Machine-learning estimates for known or invented materials:

ML-HSE06+SOC run on interface of Al₀.₉₃₇₅Ga₀.₀₆₂₅As₀.₅₆₂₅P₀.₄₃₇₅ with In₀.₃₁₂₅Al₀.₁₈₇₅Ga₀.₅As₀.₄₃₇₅P₀.₅₆₂₅ on In₀.₃₁₂₅Ga₀.₆₈₇₅As(110) (remark: this method failed a lab check) finished: valence-band offset (first layer minus the second layer) = -0.3 eV